Estimates from a network trained on simulations for known or invented materials (not simulated directly).

ML-r2SCAN+rVV10 run on D03 LaMg3(111) deposited on cubic La2Hf2O7(110) (remark: this method failed a lab check) finished: separation work = 1.02 J m⁻²
ML-r2SCAN+rVV10 run on KIn8H2Br2Cl5 (P-1) finished: effective mass of a hole (m*_h) = 0.78 mₑ
ML-r²SCAN run on (10-10) La3S2 surface (P-3m1) finished: electron work function = 2.75 eV
ML-r2SCAN with hybrid band edges run on Ge0.7Ta0.3O2.15–4H-SiC interface (remark: a learned potential made the glass; this method failed a lab check) finished: CBO (Ge0.7Ta0.3O2.15 − 4H-SiC) = 0.58 eV
ML-r²SCAN run on CaCuGa (Imm2) finished: formation energy from the elements = -0.38 eV per atom
ML-r²SCAN run on (001) CuAgZn6 surface (P4/mmm) finished: electron work function = 4.26 eV
ML-r²SCAN run on amorphous SiO2/HfO2 with an oxide layer of 50% Bi and 50% Sr (remark: a learned potential made the glass; this method failed a lab check; the HfO2 is largely crystalline) finished: ΔV_T = -1.039 V
ML-r²SCAN run on Hf4NbAl3B6Mo4N3 (C2/c) finished: ω_p = 2.68 eV